A fitted model's guesses.

Calculations on tetragonal LaAg<sub>13</sub> (No. 139) with ML-r2SCAN yield a bulk modulus K of 92 GPa.
Calculations on monoclinic LaYSc<sub>2</sub>Co<sub>2</sub>O<sub>8</sub> (No. 4) (300 K) with ML-r2SCAN+U yield a lattice thermal conductivity without isotope scattering of 2.57 W m⁻¹ K⁻¹.
With ML-HSE06 with spin–orbit coupling, we obtain for HgMgTe (Hg fraction 0.375)/InAlSb (In fraction 0.75) (substrate: Hg<sub>0.3125</sub>Mg<sub>0.6875</sub>Te(001)) (remark: this method failed a lab check) a conduction band offset E<sub>c</sub>(second layer) − E<sub>c</sub>(first layer) of -0.16 eV.
With ML-RPBE, we obtain for a (20-25)-oriented surface of rhombohedral Y<sub>4</sub>AlSe<sub>3</sub> (No. 166) a S adsorption energy (RPBE) of -2.45 eV.
With ML-r2SCAN+rVV10, we obtain for rhombohedral Sc<sub>8</sub>SiTe<sub>4</sub>S<sub>3</sub> (No. 166) a rigidity modulus of 53 GPa.
Calculations on chalcopyrite magnesium germanium arsenide (001) on a monoclinic niobium diantimonide (001) substrate with ML-r2SCAN+rVV10 (remark: this method failed a lab check) yield an ideal work of separation (W<sub>sep</sub>) of 2.18 J/m².
Calculations on orthorhombic AuV<sub>2</sub>O<sub>6</sub> (No. 59) with ML-HSE06 yield an estimated electronic band gap of 1.42 eV.
Calculations on Zr<sub>3</sub>Si<sub>2</sub>/aluminum arsenide (110) with ML-r2SCAN yield an interfacial energy of 0.79 J/m².
Calculations on amorphous Hf85Y15 oxynitride with 50% N with ML-r2SCAN+rVV10 (remark: a learned potential made the glass) yield an E<sub>form</sub> of -2.72 eV per atom.
Calculations on an orthorhombic LaRh(001) contact on tetragonal RuIn<sub>3</sub>(001) with ML-r2SCAN+rVV10 with HSE06 band edges (remark: this method failed a lab check) yield an electron Schottky barrier of 0.33 eV.
Calculations on Cu2GeSnTeS3 (Cm) (temperature: 300) with ML-r2SCAN yield an isotopically pure average lattice thermal conductivity at 300 K (r2SCAN, BTE) of 3.4 W m⁻¹ K⁻¹.
Calculations on N vacancy in Ga7BN8 (Cm) with ML-HSE06 (remark: further charges may be stable) yield a (+/0) charge transition level above the VBM of 2.94 eV.
Calculations on GaN/Mg0.375Zn0.625O on AlN(10−10) with ML-HSE06 with spin–orbit coupling (remark: this method failed a lab check) yield a valence band offset E<sub>v</sub>(first layer) − E<sub>v</sub>(second layer) of 0.32 eV.
Calculations on tetragonal Zr<sub>5</sub>Pd<sub>4</sub>Ge (No. 123) with ML-r2SCAN yield a plasma frequency of 4.42 eV.
Calculations on In2Cu3Ag3S8 (I-42m) with ML-PBEsol with spin–orbit coupling yield an electrical resistivity at 300 K of 58 uOhm cm.
Calculations on rhombohedral SrY<sub>3</sub>Te<sub>4</sub> (No. 166) with ML-r2SCAN yield an electrical resistivity at 300 K of 56 uOhm cm.
With ML-r2SCAN with HSE06's shift, we obtain for glassy Al<sub>0.34</sub>Hf<sub>0.31</sub>Ta<sub>0.18</sub>Si<sub>0.17</sub>O<sub>1.92</sub> (remark: a learned potential made the glass; this method failed a lab check) an estimated Tauc gap energy E<sub>T</sub> of 5.16 eV.
With ML-r2SCAN, we obtain for monoclinic LiPr<sub>2</sub>TaO<sub>6</sub> (No. 14) an optical dielectric constant calculated with r2SCAN of 4.31.
With ML-r2SCAN+U, we obtain for monoclinic Zn<sub>2</sub>NbO<sub>3</sub>(VO<sub>4</sub>) (No. 8) (remark: without LO-TO splitting) a maximum zone-center phonon frequency (no LO-TO splitting) of 964 cm⁻¹.
Calculations on a (100)-oriented surface of orthorhombic TlAuThTe<sub>3</sub> (No. 63) with ML-r2SCAN+rVV10 yield an IP of 4.93 eV.
Calculations on LaVIn4Ge6 (R-3) with ML-r2SCAN yield a plasma frequency of 2.34 eV.
Calculations on monolayer PtTe2 on V(110) with ML-r2SCAN+rVV10 with HSE06 band edges (remark: this method failed a lab check) yield an electron Schottky barrier of 1.06 eV.
With ML-r2SCAN+U, we obtain for the (021) surface of Mg3NiO4 (Cmmm) an IP of 4.99 eV.
With ML-r2SCAN+rVV10, we obtain for a (11-20)-oriented surface of hexagonal CaTiSe<sub>3</sub> (No. 194) a γ<sub>surf</sub> of 0.38 J/m².
Calculations on a (100)-oriented surface of monoclinic La<sub>2</sub>Ca<sub>2</sub>O<sub>5</sub> (No. 15) (from the bulk band edges) with ML-r2SCAN+U yield an IP of 4.23 eV.
With ML-r2SCAN, we obtain for the a-SiO<sub>2</sub>/a-HfO<sub>2</sub> interface with Mo–Be oxide interlayer (cation ratio 75:25) (remark: a learned potential made the glass; this method failed a lab check; the HfO2 is largely crystalline) a V<sub>th</sub> shift of -0.121 V.
With ML-r2SCAN, we obtain for amorphous W80Ba20 (remark: a learned potential made the glass) an E<sub>form</sub> of 0.56 eV per atom.
Calculations on rhombohedral Hf<sub>2</sub>Mn<sub>21</sub>B<sub>6</sub> (No. 166) with ML-r2SCAN, quasi-harmonic to first order yield a r²SCAN orientation-averaged coefficient of linear thermal expansion at 300 K of 11.7 ppm/K.
With ML-r2SCAN+rVV10, we obtain for rutile ruthenium dioxide (100) on a corundum-type Mg<sub>4</sub>Nb<sub>2</sub>O<sub>9</sub>(0001) substrate (remark: this method failed a lab check) an ideal work of separation (W<sub>sep</sub>) of 0.58 J/m².
Calculations on RuSb on InAs(110) with ML-r2SCAN yield an interfacial energy of 0.61 J/m².
With ML-r2SCAN, we obtain for orthorhombic Mg<sub>10</sub>NbSn<sub>2</sub>Ir<sub>4</sub> (No. 36) a plasma frequency of 2.54 eV.
With ML-r2SCAN, we obtain for the (001) surface of PdVIn4 (Pmma) a WF of 4.20 eV.